tetragonal SrTiN2 (001) covered by rhombohedral NaInSe2 (10-14), coincidence cell 2 was studied in ML-r²SCAN+rVV10 with HSE06 band edges, where its valence-band edge of NaInSe2 above that of SrTiN2 equals -1.02 eV. Within ML-r²SCAN+rVV10 with HSE06 band edges, Fd-3m Si(111) on Immm CsS(101) is found to have a valence-band edge of Si above that of CsS of 0.80 eV. Within ML-r²SCAN+rVV10 with HSE06 band edges, I41/a CaWO4(001) on Pnnm PtO2(010) is found to have a valence-band edge of CaWO4 above that of PtO2 of -1.56 eV. tetragonal CuGaS2 (110) covered by tetragonal PrOBr (001) was studied in ML-r²SCAN+rVV10 with HSE06 band edges (remark: 4f levels left out), where its valence-band edge of PrOBr above that of CuGaS2 equals -1.77 eV. Within ML-r²SCAN+rVV10 with HSE06 band edges, hexagonal AlN (11-20) covered by cubic CsH (110) is found to have a valence-band edge of CsH above that of AlN of 0.49 eV. monoclinic AlGa3N4 (010) [wurtzite (11-20)] covered by orthorhombic CaMnO3 (010) was studied in ML-r²SCAN+rVV10 with HSE06 band edges, where its valence-band edge of CaMnO3 above that of AlGa3N4 equals -0.77 eV. cubic Si (100) covered by cubic KZnF3 (110), coincidence cell 2 was studied in ML-r²SCAN+rVV10 with HSE06 band edges, where its valence-band edge of KZnF3 above that of Si equals -4.33 eV. Within ML-r²SCAN+rVV10 with HSE06 band edges, orthorhombic GeSe (100) covered by cation-ordered rock-salt Li3NbO4 (110) is found to have a valence-band edge of Li3NbO4 above that of GeSe of -2.89 eV. Within ML-r²SCAN+rVV10 with HSE06 band edges, cubic BaSnO3 (100) covered by monoclinic SrAl4O7 (110) is found to have a valence-band edge of SrAl4O7 above that of BaSnO3 of 0.02 eV. Pbcn BiVO4(010) on Pnma CaH2(100) was studied in ML-r²SCAN+rVV10 with HSE06 band edges, where its valence-band edge of BiVO4 above that of CaH2 equals -1.49 eV. Within ML-r²SCAN+rVV10 with HSE06 band edges, monoclinic InGa3N4 (010) [wurtzite (11-20)] covered by cubic NaCl (100) is found to have a valence-band edge of NaCl above that of InGa3N4 of -2.78 eV. cubic BaZrO3 (100) covered by palmierite-type Ba3V2O8 (0001) was studied in ML-r²SCAN+rVV10 with HSE06 band edges, where its valence-band edge of Ba3V2O8 above that of BaZrO3 equals -0.96 eV. Within ML-r²SCAN+rVV10 with HSE06 band edges, Fm-3m LiI(110) on Pnma Ca2GeO4(100) is found to have a valence-band edge of LiI above that of Ca2GeO4 of 1.68 eV. Within ML-r²SCAN+rVV10 with HSE06 band edges, tetragonal BaTe2 (101) covered by cubic CaF2 (111), coincidence cell 2 is found to have a valence-band edge of CaF2 above that of BaTe2 of -5.69 eV. Within ML-r²SCAN+rVV10 with HSE06 band edges, hexagonal Al5C3N (0001) covered by fluorite ThO2 (111) is found to have a valence-band edge of ThO2 above that of Al5C3N of -2.72 eV. I4/mcm SrS2(112) on F-43m SiGe(110) was studied in ML-r²SCAN+rVV10 with HSE06 band edges, where its valence-band edge of SrS2 above that of SiGe equals -1.02 eV.